Estimates, from a fitted model

Each compound, then its ML-estimated band gap [electron volts]
SrReCl9: 1.98
Al0.1Ga1.9O3: 5.06
K8NbIn5Sn: 0.58
GaN0.1As0.9: 1.13
RbAu2.91Cu0.09S2: 2.18
Ag3AsS1.8O1.2: 2.10
Eu(AsS2)2: 1.66
GdCl3O9: 6.46